Surrogate-model predictions for known or invented materials (not calculations).

Compound, Method, Remark, Dielectric constant κ (static)
amorphous Si80Pb20 oxide, ML-r2SCAN, a learned potential made the glass, 6.2
melt-quenched amorphous Si0.58Ca0.21Na0.13Pb0.08O1.51, ML-r2SCAN, a learned potential made the glass, 8
melt-quenched amorphous P0.71In0.16Zn0.13O2.15, ML-r2SCAN, a learned potential made the glass, 6.4
melt-quenched amorphous Se0.3S0.3Al0.21As0.19, ML-r2SCAN, a learned potential made the glass, 10
amorphous Si92Ni8 oxide, ML-r2SCAN, a learned potential made the glass, 4.0
melt-quenched amorphous La0.64Al0.36Ox, ML-r2SCAN, a learned potential made the glass, 20
melt-quenched amorphous Te0.95Si0.05, ML-r2SCAN, a learned potential made the glass, 34
melt-quenched amorphous Ga0.76Sr0.17Hf0.07Ox, ML-r2SCAN, a learned potential made the glass, 12
amorphous Al42B24Ti17Si17 oxide, ML-r2SCAN, a learned potential made the glass, 7.5
melt-quenched amorphous Sn0.39In0.24B0.2Si0.17O1.78, ML-r2SCAN, a learned potential made the glass, 11
melt-quenched amorphous B0.58Mg0.19Al0.18Si0.05O1.43, ML-r2SCAN, a learned potential made the glass, 5.4
melt-quenched amorphous Ge0.39S0.28Te0.25Si0.08, ML-r2SCAN, a learned potential made the glass, 18